These calculated values have been blurred a little, so none is exact

[approximate HSE06] zinc-blende GaP, Mn interstitial in the +2 charge state, unpaired electrons: 5: migration barrier (in all three dimensions) = 0.51 eV
[approximate r2SCAN] β-Si3N4, Fe atom at an interstitial site in the 0 charge state, unpaired electrons: 2: migration barrier (along [0 0 1]) = 0.85 eV
[approximate r2SCAN] In2O3 (Ia-3), Cu migration by the interstitial mechanism, bixbyite, charge +1: migration enthalpy (in all three dimensions) = 0.55 eV
[approximate r2SCAN] BAs, Mg_i in charge state +2, zinc-blende: hopping barrier for long-range diffusion (in all three dimensions) = 2.33 eV